| compound | method | remark | electron barrier from the first layer into the second [eV] |
|---|---|---|---|
| KTaO3/YAl0.5Lu0.5O3 on NaNbO3(001) | an ML model of a dielectric-dependent hybrid+SOC | this method failed a lab check | 3.42 |
| interface of Sr0.5Pb0.5HfO3 with SrSn0.25Ti0.75O3, strained to BaSnO3 (001) | an ML model of a dielectric-dependent hybrid+SOC | this method failed a lab check | -1.44 |
| interface of β-Al0.25Ga1.75O3 with β-Al0.75In0.5Ga0.75O3, strained to β-Al1.25Ga0.75O3 (001) | an ML model of a dielectric-dependent hybrid+SOC | this method failed a lab check | -0.28 |
| interface of Ca0.5Pb0.5SnO3 with SrSnO3, strained to PrScO3 (001) | an ML model of a dielectric-dependent hybrid+SOC | this method failed a lab check | -0.32 |
| interface of SrHf0.25Sn0.75O3 with KTaO3, strained to NdScO3 (001) | an ML model of a dielectric-dependent hybrid+SOC | this method failed a lab check | -1.24 |
| interface of La0.5Bi0.5Sc0.5Y0.5O3 with BaSnO3, strained to BaZr0.75Ti0.25O3 (001) | an ML model of a dielectric-dependent hybrid+SOC | this method failed a lab check | -2.25 |
| interface of BaTiO3 with Na0.5Ag0.5Nb0.25Sb0.75O3, strained to Ba0.5Pb0.5SnO3 (001) | an ML model of a dielectric-dependent hybrid+SOC | this method failed a lab check | -0.63 |
| interface of KTaO3 with SrZr0.75Ge0.25O3, strained to SrTiO3 (001) | an ML model of a dielectric-dependent hybrid+SOC | this method failed a lab check | 2.29 |